Machine-learning estimates, not calculations

Pnma ZrPtGe(001) on P4/nmm SnO(001) / ML-estimated r²SCAN+rVV10 (remark: this method failed a lab check: work of separation) / work of separation: 1.23 J/m²
SmRh(100)/nickel(111) stack / ML-estimated r²SCAN+rVV10 / work of separation: 3.9 J/m²
iron platinum (001)/tetragonal molybdenum dioxide (100) stack / ML-estimated r²SCAN+rVV10 / work of separation: 2.54 J/m²
Cmc21 Ca3Ti2O7(110) on R-3c Ga2O3(01-12) / ML-estimated r²SCAN+rVV10 / work of separation: 1.86 J/m²
tetragonal molybdenum dioxide (101)/tin(100) stack / ML-estimated r²SCAN+rVV10 / work of separation: 1.07 J/m²
silver sulfate (011)/orthorhombic perovskite barium titanate (010) stack / ML-estimated r²SCAN+rVV10 / work of separation: 1.32 J/m²
Pm-3m CoAl(111) on Fm-3m BaTe(100) / ML-estimated r²SCAN+rVV10 (remark: this method failed a lab check: work of separation) / work of separation: 1.38 J/m²
R-3m CdCl2(0001) on F-43m ScPtSb(100) / ML-estimated r²SCAN+rVV10 / work of separation: 0.38 J/m²
TiRu(111)/thallium indium disulfide (10-10) stack / ML-estimated r²SCAN+rVV10 (remark: this method failed a lab check: work of separation) / work of separation: 2.5 J/m²
Fm-3m PbS(111) on R-3m NaRhO2(10-14) / ML-estimated r²SCAN+rVV10 / work of separation: 0.61 J/m²
calcium titanate (010)/palladium disulfide (001) stack / ML-estimated r²SCAN+rVV10 / work of separation: 0.68 J/m²
Zr3Si(110)/yttrium tantalate (001) stack / ML-estimated r²SCAN+rVV10 (remark: this method failed a lab check: work of separation) / work of separation: 2.42 J/m²